Cd0.5Mg0.5S0.625Se0.375/In0.375Al0.625As on In0.25Al0.75Sb(110)
functional: ML-HSE06+SOC
remark: this method failed a lab check
band offset VBM(first layer) − VBM(second layer): -1.28 eV

InAs1−xPx (x = 0.8125)/Al0.75Ga0.25As0.3125Sb0.6875, (110) orientation, at the in-plane lattice constant of GaSb
functional: ML-HSE06+SOC
remark: this method failed a lab check
band offset VBM(first layer) − VBM(second layer): -0.42 eV

In0.125Al0.25Ga0.625As/Al0.1875Ga0.8125As0.6875P0.3125 on GaAs(001)
functional: ML-HSE06+SOC
remark: this method failed a lab check
band offset VBM(first layer) − VBM(second layer): 0.12 eV

GaAs1−xPx (x = 0.75)/AlAs1−xPx (x = 0.875), (001) orientation, at the in-plane lattice constant of GaP0.9375Sb0.0625
functional: ML-HSE06+SOC
remark: this method failed a lab check
band offset VBM(first layer) − VBM(second layer): 0.69 eV

InxGa1−xSb (x = 0.25)/In0.3125Ga0.6875As0.25Sb0.75, (110) orientation, at the in-plane lattice constant of GaSb
functional: ML-HSE06+SOC
remark: this method failed a lab check
band offset VBM(first layer) − VBM(second layer): 0.19 eV

InxAl1−xP (x = 0.6875)/ZnxCd1−xS (x = 0.375), (001) orientation, at the in-plane lattice constant of In0.375Ga0.625As
functional: ML-HSE06+SOC
remark: this method failed a lab check
band offset VBM(first layer) − VBM(second layer): 0.76 eV

HgxZn1−xS (x = 0.375)/Ge, (110) orientation, at the in-plane lattice constant of AlAs0.25P0.75
functional: ML-HSE06+SOC
remark: this method failed a lab check
band offset VBM(first layer) − VBM(second layer): -1.71 eV

Ge1−xSnx (x = 0.125)/AlP, (110) orientation, at the in-plane lattice constant of GaAs
functional: ML-HSE06+SOC
remark: this method failed a lab check
band offset VBM(first layer) − VBM(second layer): 1.82 eV

In0.1875Al0.125Ga0.6875As0.75P0.25/Ge on GaAs(001)
functional: ML-HSE06+SOC
remark: this method failed a lab check
band offset VBM(first layer) − VBM(second layer): -0.69 eV

GaAs1−xPx (x = 0.3125)/In0.1875Al0.25Ga0.5625As0.5P0.5, (001) orientation, at the in-plane lattice constant of GaP
functional: ML-HSE06+SOC
remark: this method failed a lab check
band offset VBM(first layer) − VBM(second layer): 0.19 eV

In0.1875Ga0.8125As0.0625Sb0.9375/Al0.6875Ga0.3125As0.25Sb0.75 on GaSb(001)
functional: ML-HSE06+SOC
remark: this method failed a lab check
band offset VBM(first layer) − VBM(second layer): 0.40 eV

MgxZn1−xO (x = 0.3125)/In0.125Al0.75Ga0.125N, (0001) orientation, at the in-plane lattice constant of GaN
functional: ML-HSE06+SOC
remark: this method failed a lab check
band offset VBM(first layer) − VBM(second layer): 0.18 eV

InP/GaAs1−xPx (x = 0.75), (001) orientation, at the in-plane lattice constant of GaAs
functional: ML-HSE06+SOC
remark: this method failed a lab check
band offset VBM(first layer) − VBM(second layer): -0.07 eV

InAs1−xPx (x = 0.1875)/AlP, (001) orientation, at the in-plane lattice constant of In0.25Al0.75Sb
functional: ML-HSE06+SOC
remark: this method failed a lab check
band offset VBM(first layer) − VBM(second layer): 0.24 eV

InxGa1−xAs (x = 0.4375)/Al0.5Ga0.5As0.5Sb0.5, (001) orientation, at the in-plane lattice constant of InAs
functional: ML-HSE06+SOC
remark: this method failed a lab check
band offset VBM(first layer) − VBM(second layer): -0.03 eV

Si1−xGex (x = 0.125)/Ge, (001) orientation, at the in-plane lattice constant of GaAs
functional: ML-HSE06+SOC
remark: this method failed a lab check
band offset VBM(first layer) − VBM(second layer): -0.54 eV

In0.1875Ga0.8125Sb/Al0.625Ga0.375As0.125Sb0.875 on GaSb(001)
functional: ML-HSE06+SOC
remark: this method failed a lab check
band offset VBM(first layer) − VBM(second layer): 0.40 eV

InP/Al0.3125Ga0.6875As0.9375Sb0.0625 on InP(001)
functional: ML-HSE06+SOC
remark: this method failed a lab check
band offset VBM(first layer) − VBM(second layer): -0.51 eV

ZnS0.0625Se0.875Te0.0625/GaAs, (001) orientation, at the in-plane lattice constant of GaP0.0625Sb0.9375
functional: ML-HSE06+SOC
remark: this method failed a lab check
band offset VBM(first layer) − VBM(second layer): -0.76 eV

CdSe/InxGa1−xSb (x = 0.0625), (110) orientation, at the in-plane lattice constant of CdSe
functional: ML-HSE06+SOC
remark: this method failed a lab check
band offset VBM(first layer) − VBM(second layer): -1.49 eV

InxAl1−xP (x = 0.375)/ZnxCd1−xS (x = 0.5), (001) orientation, at the in-plane lattice constant of InAs
functional: ML-HSE06+SOC
remark: this method failed a lab check
band offset VBM(first layer) − VBM(second layer): 0.65 eV

In0.3125Al0.6875As0.375P0.625/Si1−xGex (x = 0.375), (001) orientation, at the in-plane lattice constant of Ge
functional: ML-HSE06+SOC
remark: this method failed a lab check
band offset VBM(first layer) − VBM(second layer): -0.74 eV

InxGa1−xSb (x = 0.25)/GaAs1−xSbx (x = 0.9375), (001) orientation, at the in-plane lattice constant of GaAs
functional: ML-HSE06+SOC
remark: this method failed a lab check
band offset VBM(first layer) − VBM(second layer): 0.17 eV

In0.3125Al0.6875As0.6875P0.1875Sb0.125/In0.6875Al0.0625Ga0.25As, (001) orientation, at the in-plane lattice constant of InP
functional: ML-HSE06+SOC
remark: this method failed a lab check
band offset VBM(first layer) − VBM(second layer): -0.20 eV

GaAs1−xSbx (x = 0.6875)/Cd0.8125Mg0.1875S0.5625Se0.4375, (001) orientation, at the in-plane lattice constant of InP
functional: ML-HSE06+SOC
remark: this method failed a lab check
band offset VBM(first layer) − VBM(second layer): 1.80 eV

GaAs/GaAs1−xPx (x = 0.3125), (110) orientation, at the in-plane lattice constant of InP
functional: ML-HSE06+SOC
remark: this method failed a lab check
band offset VBM(first layer) − VBM(second layer): 0.06 eV

AlxGa1−xN (x = 0.8125)/In0.1875Al0.4375Ga0.375N, (0001) orientation, at the in-plane lattice constant of Al0.5625Ga0.4375N
functional: ML-HSE06+SOC
remark: this method failed a lab check
band offset VBM(first layer) − VBM(second layer): -0.56 eV

AlSb/CdS1−xSex (x = 0.1875), (001) orientation, at the in-plane lattice constant of In0.25Ga0.75As
functional: ML-HSE06+SOC
remark: this method failed a lab check
band offset VBM(first layer) − VBM(second layer): 1.83 eV

AlxGa1−xN (x = 0.25)/InxAl1−xN (x = 0.25), (0001) orientation, at the in-plane lattice constant of GaN
functional: ML-HSE06+SOC
remark: this method failed a lab check
band offset VBM(first layer) − VBM(second layer): -0.02 eV

Zn0.375Cd0.625S0.1875Se0.8125/Al0.75Ga0.25As on InP(110)
functional: ML-HSE06+SOC
remark: this method failed a lab check
band offset VBM(first layer) − VBM(second layer): -0.77 eV

Zn0.25Cd0.75S0.5Se0.5/GaAs0.1875Sb0.8125 on InP(001)
functional: ML-HSE06+SOC
remark: this method failed a lab check
band offset VBM(first layer) − VBM(second layer): -1.74 eV

In0.375Ga0.625As0.8125P0.1875/AlxGa1−xAs (x = 0.25), (001) orientation, at the in-plane lattice constant of GaAs0.5Sb0.5
functional: ML-HSE06+SOC
remark: this method failed a lab check
band offset VBM(first layer) − VBM(second layer): -0.02 eV